Machine-learning estimates for materials that may not exist (not simulated directly):

ML-r2SCAN gives the (110) F$_8$Li$_5$Sc surface (P4$_3$32) a surface energy σ of 0.52 J m⁻².
ML-r²SCAN+rVV10 gives the (110) Mg$_{30}$Se$_{32}$Sn surface (Pm-3m) a surface energy σ of 0.75 J m⁻².
ML-r²SCAN+rVV10 gives the (100) BiNaO$_2$ surface (Fd-3m) a surface energy σ of 0.49 J m⁻².
ML-r2SCAN predicts that the (112) CuSi$_2$Zr$_2$ surface (C2/m) has a surface energy σ of 1.92 J m⁻².